Surrogate-model predictions

surrogate r2SCAN+rVV10 run on P63mc InN(11-20) on P-4m2 AlInAs2(100) [zincblende (110)] finished: work of separation = 1.5 J/m²
surrogate r2SCAN+rVV10 run on cubic ScSe (100) on top of anti-ThCr2Si2-type La2BiO2 (101) finished: work of separation = 1.2 J/m²
surrogate r2SCAN+rVV10 run on tetragonal VNi3 (101) on top of tetragonal MnPd (001) finished: work of separation = 4.4 J/m²
surrogate r2SCAN+rVV10 run on tetragonal Ta5Ge3 (101) on top of fcc Au (111) finished: work of separation = 2.9 J/m²
surrogate r2SCAN+rVV10 run on WC-type MoP (10-11) on top of fcc Cu (100) finished: work of separation = 3.3 J/m²
surrogate r2SCAN+rVV10 run on NiAs-type RhTe (10-11) on top of tetragonal KN3 (100) (remark: this method failed a lab check: work of separation) finished: work of separation = 0.3 J/m²
surrogate r2SCAN+rVV10 run on rhombohedral Bi3Se4 (0001) on top of tetragonal Ta2Ni (101) finished: work of separation = 3.2 J/m²
surrogate r2SCAN+rVV10 run on monoclinic TaAs2 (20-1) on top of C40 NbGe2 (10-10) finished: work of separation = 2.3 J/m²
surrogate r2SCAN+rVV10 run on β-Ta2N (11-2-1) on top of CsCl-type PrCd (111) finished: work of separation = 2.7 J/m²
surrogate r2SCAN+rVV10 run on Pm-3n Cr3Si(100) on Fm-3m CdF2(111) (remark: this method failed a lab check: work of separation) finished: work of separation = 1.6 J/m²
surrogate r2SCAN+rVV10 run on R32 Ni3Se2(10-11) on Fm-3m AgCl(100) (remark: this method failed a lab check: work of separation) finished: work of separation = 0.7 J/m²
surrogate r2SCAN+rVV10 run on orthorhombic Cu3Ge (001) on top of orthorhombic RuB2 (110) finished: work of separation = 2.8 J/m²